Estimates for ideal, clean interfaces

Within surrogate r2SCAN+rVV10, NiSi(111) on top of VTc(110) is found to have an interfacial work of separation of 4.9 J/m². ScPt3(110) on top of ZnAl2S4(110) was studied in surrogate r2SCAN+rVV10 (remark: this method failed a lab check: work of separation), where its interfacial work of separation equals 1.8 J/m². TiTc(110) on top of Zr2Ni(101) was studied in surrogate r2SCAN+rVV10, where its interfacial work of separation equals 4.3 J/m². Within surrogate r2SCAN+rVV10, Sc3InN(111) on top of Ru(0001) is found to have an interfacial work of separation of 4.3 J/m². BaAl2Te4(100) on top of BaH2(001) was studied in surrogate r2SCAN+rVV10, where its interfacial work of separation equals 0.2 J/m². Within surrogate r2SCAN+rVV10, TiSi2(111) [Fddd] on top of CaCl2(100) (remark: this method failed a lab check: work of separation) is found to have an interfacial work of separation of 0.2 J/m². Within surrogate r2SCAN+rVV10, Mg(10-11) on top of AgGaTe2(110) (remark: this method failed a lab check: work of separation) is found to have an interfacial work of separation of 1 J/m². Within surrogate r2SCAN+rVV10, Ti2GaN(0001) on top of Er(10-11) is found to have an interfacial work of separation of 3.3 J/m². PbTe(111) on top of RbHoS2(10-14) was studied in surrogate r2SCAN+rVV10, where its interfacial work of separation equals 0.4 J/m². Within surrogate r2SCAN+rVV10, R-3m PtCoO2(0001) on Pmmn CuTe(001) is found to have an interfacial work of separation of 2.6 J/m². Within surrogate r2SCAN+rVV10, P63/mmc Re(0001) on Pbam Ti9Se2(010) is found to have an interfacial work of separation of 3.2 J/m². Within surrogate r2SCAN+rVV10, CoAl(110) in contact with RhSi(001) (remark: this method has passed no lab check, and failed one on pairs that react) is found to have an interfacial work of separation of 3.5 J/m². Within surrogate r2SCAN+rVV10, I4/mmm La2O2Te(103) on R-3c Ga2O3(0001) is found to have an interfacial work of separation of 1.3 J/m². Within surrogate r2SCAN+rVV10, NiB(111) on top of tetragonal PbTiO3(100) (remark: this method failed a lab check: work of separation) is found to have an interfacial work of separation of 1.3 J/m². TaC(100) on top of hexagonal Co(10-11) was studied in surrogate r2SCAN+rVV10, where its interfacial work of separation equals 3.1 J/m². Within surrogate r2SCAN+rVV10, Nb6C5(110) on top of hexagonal CdS(10-10) (remark: this method failed a lab check: work of separation) is found to have an interfacial work of separation of 1.8 J/m². P63mc AlN(11-20) on Pnma SnS(100) was studied in surrogate r2SCAN+rVV10, where its interfacial work of separation equals 0.6 J/m². I4/mmm In(110) on P-3m1 SnS2(0001) was studied in surrogate r2SCAN+rVV10 (remark: this method failed a lab check: work of separation), where its interfacial work of separation equals 0.4 J/m². Cu(100) on top of BaSnF6(11-20) was studied in surrogate r2SCAN+rVV10 (remark: this method failed a lab check: work of separation), where its interfacial work of separation equals 0.4 J/m². Within surrogate r2SCAN+rVV10, PtCoO2(11-20) on top of Sn(101) is found to have an interfacial work of separation of 2.1 J/m². TiSi2(010) [Cmcm] on top of Cu2HgGeS4(001) was studied in surrogate r2SCAN+rVV10 (remark: this method failed a lab check: work of separation), where its interfacial work of separation equals 1.8 J/m². Within surrogate r2SCAN+rVV10, MgCu2(111) on top of PbS(100) (remark: this method failed a lab check: work of separation) is found to have an interfacial work of separation of 1.4 J/m². Within surrogate r2SCAN+rVV10, Tl(0001) on top of Mo3B2(110) is found to have an interfacial work of separation of 2.3 J/m². Nb5Se4(100) on top of SnO2(110) was studied in surrogate r2SCAN+rVV10 (remark: this method failed a lab check: work of separation), where its interfacial work of separation equals 0.5 J/m². Re(0001) on top of Li(110) was studied in surrogate r2SCAN+rVV10, where its interfacial work of separation equals 2.4 J/m². Within surrogate r2SCAN+rVV10, Pmmn CuTe(001) on F-43m BeTe(100) (remark: this method failed a lab check: work of separation) is found to have an interfacial work of separation of 0.3 J/m². V2C(110) on top of ferroelectric orthorhombic ZrO2(100) was studied in surrogate r2SCAN+rVV10 (remark: this method failed a lab check: work of separation), where its interfacial work of separation equals 2.8 J/m². TiAlN2(110) [rock salt (100)] on top of Nb4N5(100) was studied in surrogate r2SCAN+rVV10, where its interfacial work of separation equals 1.8 J/m². Within surrogate r2SCAN+rVV10, NiSi(011) on top of YCuS2(100) (remark: this method failed a lab check: work of separation) is found to have an interfacial work of separation of 1 J/m². Within surrogate r2SCAN+rVV10, P63/mmc C(0001) on Pbcn FeAl3Si2(110) is found to have an interfacial work of separation of 0.3 J/m². hexagonal C(0001) on top of ScRh3(110) was studied in surrogate r2SCAN+rVV10, where its interfacial work of separation equals 1.2 J/m². Within surrogate r2SCAN+rVV10, YB2(10-11) on top of NdCd(111) is found to have an interfacial work of separation of 2.2 J/m².